Machine-learning estimates, not calculations

## monoclinic HfO2 (space group P21/c), N at an interstitial site immediately neighbouring substitutional Lu on the Hf site
estimated HSE06 results
remark: shallow levels aren't counted
+1/0 transition level relative to the CBM (downward): 3.45 eV